Learned estimates of DFT results for possibly hypothetical materials:

When TiSe(10-10) on top of TeO2(101) is calculated with ML-r²SCAN+rVV10 with HSE06 band edges (remark: this method failed a lab check), the barrier height ΦBn is 1.1 eV.